These calculated values have been blurred a little, so none is exact

Formula; Space group; Case; Method; Remark; Result
wurtzite GaN; P63mc; B on Ga's site next to Mg on Ga's site; approximate HSE06; -; binding energy for all-neutral constituents 0.63 eV
polar orthorhombic HfO2; -; H_i interstitial beside the oxygen vacancy; approximate HSE06; the atom fills the vacancy; +3/+1 ionization level above the VBM 1.58 eV